crystal; symmetry; theory; phonon contribution to the Helmholtz free energy (T = 1000 K) [meV atom⁻¹]
C4H7ON; P-1; ML-r²SCAN+rVV10; 44